crystal	method	remark	estimated Tauc gap [eV]
melt-quenched amorphous Te-Si-Ge (22 at.% Si and 11 at.% Ge, balance Te)	ML-r2SCAN with HSE06's shift	a learned potential made the glass; this method failed a lab check	0.9
amorphous Si82B15Al3 oxide	ML-r2SCAN with HSE06's shift	a learned potential made the glass; this method failed a lab check	8.1
melt-quenched amorphous Al27B10.6La6.6O34.6N21.2	ML-r2SCAN with HSE06's shift	a learned potential made the glass; this method failed a lab check	4.7
amorphous Al71La16Ca13 oxide	ML-r2SCAN with HSE06's shift	a learned potential made the glass; this method failed a lab check	6.1
melt-quenched amorphous tantalum calcium boron silicon oxide (Ta0.54Ca0.23B0.16Si0.07O1.96)	ML-r2SCAN with HSE06's shift	a learned potential made the glass; this method failed a lab check	4.9
melt-quenched amorphous Al23.4Mg14.7Hf5.2O49.3N7.4	ML-r2SCAN with HSE06's shift	a learned potential made the glass; this method failed a lab check	4.7
melt-quenched amorphous zirconium aluminum oxide (Zr0.74Al0.26O1.87)	ML-r2SCAN with HSE06's shift	a learned potential made the glass; this method failed a lab check	5.2
melt-quenched amorphous Y31.2B10.4O50.2N8.2	ML-r2SCAN with HSE06's shift	a learned potential made the glass; this method failed a lab check	4.3
melt-quenched amorphous P-Hf-O (cation ratio P:Hf = 81:19)	ML-r2SCAN with HSE06's shift	a learned potential made the glass; this method failed a lab check	6.7
amorphous Ti29Si27Ta23Zr21 oxide	ML-r2SCAN with HSE06's shift	a learned potential made the glass; this method failed a lab check	4.5
melt-quenched amorphous aluminum silicon niobium oxide (Al0.6Si0.26Nb0.14O1.77)	ML-r2SCAN with HSE06's shift	a learned potential made the glass; this method failed a lab check	4.6
amorphous Sn46In22Si20W12 oxide	ML-r2SCAN with HSE06's shift	a learned potential made the glass; this method failed a lab check	3.4
melt-quenched amorphous aluminum titanium silicon oxide (Al0.64Ti0.18Si0.18O1.68)	ML-r2SCAN with HSE06's shift	a learned potential made the glass; this method failed a lab check	4.4
melt-quenched amorphous Se-Sb-Ge-In (32 at.% Sb, 18 at.% Ge and 14 at.% In, balance Se)	ML-r2SCAN with HSE06's shift	a learned potential made the glass; this method failed a lab check	0.4
melt-quenched amorphous aluminum calcium oxide (Al0.71Ca0.29O1.355)	ML-r2SCAN with HSE06's shift	a learned potential made the glass; this method failed a lab check	5.5
melt-quenched amorphous Si28.2Ti5.2Al1.4O58.1N7.2	ML-r2SCAN with HSE06's shift	a learned potential made the glass; this method failed a lab check	4.3
amorphous Si57Au25Ti18 oxide	ML-r2SCAN with HSE06's shift	a learned potential made the glass; this method failed a lab check	4.2
amorphous Si80La15Zr5 oxide	ML-r2SCAN with HSE06's shift	a learned potential made the glass; this method failed a lab check	6.3
melt-quenched amorphous Al-Si-O (cation ratio Al:Si = 84:16)	ML-r2SCAN with HSE06's shift	a learned potential made the glass; this method failed a lab check	5.8
melt-quenched amorphous barium tantalum zirconium tellurium oxide (Ba0.72Ta0.22Zr0.03Te0.03O1.39)	ML-r2SCAN with HSE06's shift	a learned potential made the glass; this method failed a lab check	4.5
amorphous Si96La4 oxynitride with 43% N	ML-r2SCAN with HSE06's shift	a learned potential made the glass; this method failed a lab check	5.2
melt-quenched amorphous Se-As-Ag (34 at.% As and 31 at.% Ag, balance Se)	ML-r2SCAN with HSE06's shift	a learned potential made the glass; this method failed a lab check	0.7
melt-quenched amorphous phosphorus lead oxide (P0.65Pb0.35O1.975)	ML-r2SCAN with HSE06's shift	a learned potential made the glass; this method failed a lab check	5.0
amorphous Si62Ni29P9 oxide	ML-r2SCAN with HSE06's shift	a learned potential made the glass; this method failed a lab check	5.4
melt-quenched amorphous Ge-Te-S (43 at.% Te and 6 at.% S, balance Ge)	ML-r2SCAN with HSE06's shift	a learned potential made the glass; this method failed a lab check	0.4
melt-quenched amorphous silicon yttrium zirconium oxide (Si0.71Y0.16Zr0.13O1.92)	ML-r2SCAN with HSE06's shift	a learned potential made the glass; this method failed a lab check	6.0
amorphous Al85Mg15 oxide	ML-r2SCAN with HSE06's shift	a learned potential made the glass; this method failed a lab check	5.3
melt-quenched amorphous tantalum aluminum bismuth titanium oxide (Ta0.58Al0.31Bi0.08Ti0.03O2.095)	ML-r2SCAN with HSE06's shift	a learned potential made the glass; this method failed a lab check	4.6
melt-quenched amorphous bismuth titanium tungsten hafnium oxide (Bi0.45Ti0.22W0.17Hf0.16O1.945)	ML-r2SCAN with HSE06's shift	a learned potential made the glass; this method failed a lab check	3.7
melt-quenched amorphous Sb-Se-In-As (27 at.% Se, 16 at.% In and 14 at.% As, balance Sb)	ML-r2SCAN with HSE06's shift	a learned potential made the glass; this method failed a lab check	0.3
melt-quenched amorphous (La0.74Y0.15Al0.11)2O3	ML-r2SCAN with HSE06's shift	a learned potential made the glass; this method failed a lab check	5.1
amorphous Bi64Si28Sr8 oxide	ML-r2SCAN with HSE06's shift	a learned potential made the glass; this method failed a lab check	3.6